Estimated by a model fitted to DFT

Task: estimate the ML-predicted r²SCAN+rVV10 result for Cmc21 WP2 (010) grown on I4/mmm Ba4As2O (001) (remark: this method failed a lab check: work of separation).
Answer: work of separation 1.17 J m⁻²

Q: What does ML-predicted r²SCAN+rVV10 give for Fm-3m Pt (111) grown on Pm-3m SrHg (110)?
A: The work of separation is 3.08 J m⁻².

Q: What does ML-predicted r²SCAN+rVV10 give for Im-3m Nb (110) grown on Fm-3m ThGe (100)?
A: The work of separation is 2.99 J m⁻².

Task: estimate the ML-predicted r²SCAN+rVV10 result for P4/mbm V3B2 (201) grown on P63/mmc Zr3Al3C5 (0001).
Answer: work of separation 3.04 J m⁻²

Q: What does ML-predicted r²SCAN+rVV10 give for Pm-3m LaMg (100) grown on Pc Ag2ZnSiS4 (010) (remark: this method failed a lab check: work of separation)?
A: The work of separation is 1.85 J m⁻².

Task: estimate the ML-predicted r²SCAN+rVV10 result for I-42d CuAlS2 (101) grown on R-3m BaTiF6 (11-20).
Answer: work of separation 0.46 J m⁻²

Task: estimate the ML-predicted r²SCAN+rVV10 result for P42/mnm TaO2 (100) grown on Cmcm Fe3Al2Si4 (021).
Answer: work of separation 1.81 J m⁻²

Q: What does ML-predicted r²SCAN+rVV10 give for R-3c NaNO3 (0001) grown on P-3m1 SnSe2 (0001)?
A: The work of separation is 0.15 J m⁻².

Task: estimate the ML-predicted r²SCAN+rVV10 result for I-42d CdGeAs2(100) on P4/nmm PrOCl(001).
Answer: work of separation 0.4 J m⁻²

Task: estimate the ML-predicted r²SCAN+rVV10 result for P21/c HfO2 (10-1) grown on Pm-3m KZnF3 (110).
Answer: work of separation 1.67 J m⁻²

Q: What does ML-predicted r²SCAN+rVV10 give for Fd-3m TiW (111) [bcc (111)] grown on P4/mmm NbIr (100)?
A: The work of separation is 5.88 J m⁻².

Q: What does ML-predicted r²SCAN+rVV10 give for P63/mmc CuS (0001) grown on P63/mcm Hf5Si3 (0001)?
A: The work of separation is 4.19 J m⁻².